Note: every value here is a machine-learned estimate of the named method's result; none was calculated or measured. Some random noise has been added.

This section concerns the nearest-neighbour configuration of interstitial vanadium and substitutional Ba on the Hf site in HfSiO4, whose pair dissociation energy (energy needed to split the neutral pair into isolated neutral defects) in ML-HSE06 is 7.32 eV.
As for a single Na interstitial at the junction of Rh2Si and Si(111) (remark: an idealized interface), the segregation energy per atom (most stable interface position minus a position inside the semiconductor) with ML-r2SCAN comes out at -1.87 eV.
Estimated dopant segregation energy (best interface site relative to the semiconductor interior, negative if the interface is preferred) for Ge on a host lattice site at the junction of Pt3In and Si(110) (remark: an idealized interface) (ML-r2SCAN): about 0.15 eV.
Method: ML-HSE06; property: total cluster binding energy; structure: the GeTe2V complex in Si (remark: all defects neutral); value: about 6.3 eV.
With ML-HSE06, the binding energy (drop in energy from two distant neutral defects to one neutral pair) for Cl at a site normally held by O as a nearest neighbour of an interstitial Ti atom in MgO (Fm-3m) is about 0.3 eV.
We consider a single Co interstitial where Tl meets Si(001) (remark: an idealized interface), for which the ML-r2SCAN bulk-to-interface transfer energy (dopant energy at the best interface site minus that in the semiconductor) is about -0.8 eV.
The value we adopt for the ML-HSE06 binding energy (neutral pair relative to its separate neutral parts, positive if bound) of one O atom in an interstitial position immediately neighbouring C at a site normally held by O in bixbyite Y2O3 is about 3.3 eV.
In the ML-r2SCAN+rVV10 description of rock salt-type VN(110) coated with Cu(001), with H at 0.91 monolayer coverage at the boundary (remark: this method has passed no lab check, and failed one on pairs that react), the relaxed work of separation (impurity left on the energetically preferred surface) is 1.6 J/m².
